Surrogate-model predictions for possibly hypothetical materials

Sn(100)–Li3PO4(110) (lithiophosphate structure) interface by ML-r2SCAN+rVV10 with HSE06 band edges -> electron barrier 4.9 eV
orthorhombic Hf(TeO4)(OH)2 (Pnma, #62) by ML-r²SCAN -> predicted band gap 3.4 eV
(10-11) hexagonal Ca4Co3B4 surface (P6/mmm, #191) by ML-r²SCAN -> surface energy 1.1 J/m2
tetragonal Pd5FrAs (P4/mmm, #123) by ML-r²SCAN -> bulk modulus 79 GPa
orthorhombic Ba4Ag4Ga2Te9 (Pbam, #55), interchange of one Ag atom and one Te atom, charge: 0 by ML-r2SCAN+rVV10 -> energy to exchange two nearby atoms 2.2 eV
rhombohedral Rb6Tl6SeBr8O (R-3c, #167) by ML-r2SCAN and r2SCAN+rVV10 -> electronic permittivity 3.8
InP0.6875Sb0.3125/Zn0.1875Cd0.8125Se on InP(001) by ML-HSE06 + spin-orbit coupling (remark: this method failed a lab check) -> hole barrier from the first layer into the second 1.1 eV
In0.4375Ga0.5625As0.625Sb0.375/In0.4375Al0.5625As0.75P0.25 on InAs(001) by ML-HSE06 + spin-orbit coupling (remark: this method failed a lab check) -> electron barrier from the first layer into the second 0.5 eV
In7Ni4HgAu4 (F-43m) by ML-r²SCAN -> plasma frequency 5.8 eV
crystalline Nb3Pd on amorphous SiO2 by ML-r²SCAN (remark: a learned potential made the glass; this method failed a lab check) -> effective work function 4.1 eV
Ba3Zr2O7 (I4/mmm), Pd on Zr's site by ML-r2SCAN with HSE06 band edges (remark: further charges may be stable) -> transition level above valence band (0/-1) 2.3 eV
a-Ta0.8Si0.2Te0.97N0.42 on a GaN substrate by ML-r2SCAN with hybrid band edges (remark: a learned potential made the glass; this method failed a lab check) -> electron barrier 0.8 eV